Estimates from a network trained on simulations for known or invented materials (not first-principles results):

| Formula | Symmetry | Case | Theory | Remark | Result |
|---|---|---|---|---|---|
| MoSe2(0001) grown on In2O3(110) | - | - | ML-r²SCAN+rVV10 | this method failed a lab check | work of separation 0.53 J/m² |
| Zr2ScCo3Sb3 | P-6 | Co migration by the vacancy mechanism, path: the easiest | ML-r²SCAN on a learned potential's paths | - | migration barrier 1.78 eV |
| TiPt3 contact on Ge(111) | - | - | ML-r²SCAN with HSE06 band edges | this method failed a lab check | electron barrier 0.68 eV |
| monoclinic K2Ti(BO3)2 | C2/m, no. 12 | - | ML-r²SCAN | - | hole mass 2.12 m_e |
| amorphous Ge0.41Sb0.05Se0.54 | - | - | ML-r²SCAN+D3 | a learned potential made the glass | formation energy -0.15 eV/atom |
| ML SnS2 in contact with Cu(110) | - | - | ML-r²SCAN+rVV10 | - | unrelaxed work of separation 4.36 J/m² |
| Rb2GeSe3 | P-1 | interstitial H | ML-r²SCAN with HSE06 band edges | further charges may be stable | transition level above valence band (0/-1) 1.61 eV |
| orthorhombic Ti2HfTaO8 | Cmmm, no. 65 | - | ML-r²SCAN+U | - | bulk modulus 227 GPa |
| tetragonal Rh4Pd5As | P4/m, no. 83 | - | ML-r²SCAN | - | estimated band gap 0.00 eV |
| amorphous Ta oxynitride with 8% N | - | - | ML-r²SCAN+rVV10 | a learned potential made the glass | Young's modulus 102 GPa |
| tetragonal Zr3SiSe8 | I-42m, no. 121 | - | ML-PBE0 | - | static dielectric constant 17.8 |
| ML arsenene in contact with HfN(100) | - | - | ML-r²SCAN+rVV10 with HSE06 band edges | this method failed a lab check | electron barrier 0.44 eV |
| CaCdSe2 | P-4m2 | Ca vacancy, in the growth that favours it most | ML-r²SCAN+rVV10 with HSE06 band edges | further charges may be stable | formation energy with Fermi level in mid gap 1.88 eV |
| orthorhombic LaIn5Sb2PdRh | Pmm2, no. 25 | - | ML-r²SCAN | - | estimated band gap 0.00 eV |
| tetragonal HfGe5Ta2 | I4/mmm, no. 139 | - | ML-r²SCAN | - | bulk modulus 152 GPa |
| Ca2AgAu7 | Fmm2 | neutral Au vacancy, Au-rich | ML-r²SCAN | - | formation energy 0.44 eV |